formula  symmetry  theory  bulk resistivity at room temperature [uOhm cm]
Ti2Zn2In  P4/m  ML-DFT (PBEsol)  51
yttrium titanium nitride YTi4N5  No. 194  ML-r2SCAN meta-GGA  48
Sr-Al compound Sr3Al2  No. 148  ML-r2SCAN meta-GGA  107
Sc2GeN  No. 194  ML-r2SCAN meta-GGA  24.2
Ag3Ga2Al6  R-3m  ML-r2SCAN meta-GGA  8.0
CaRh4B4  P42/n  ML-DFT (PBEsol)  69
Mo-Cu-Al compound Mo4Cu3Al17  No. 47  ML-DFT (PBEsol)  25.8
Si21Ge7Pd12  P-4m2  ML-r2SCAN meta-GGA  41.8
gallium thallium oxide Ga10Tl4O3  No. 139  ML-DFT (PBEsol)  41.3
gold silicide AuSi2  No. 225  ML-PBEsol + SOC  16.2
calcium vanadium nitride Ca2V4N5  No. 12  ML-r2SCAN meta-GGA  95
NiGeSe  No. 122  ML-r2SCAN meta-GGA  42.2
strontium indium nitride Sr2In3N2  No. 12  ML-r2SCAN meta-GGA  33.9
iron zinc indium nitride Fe6ZnInN2  No. 12  ML-r2SCAN meta-GGA  76
SiZn  No. 162  ML-r2SCAN meta-GGA  15.1
Pr2Ni5Sb4P5  No. 63  ML-PBEsol + SOC  49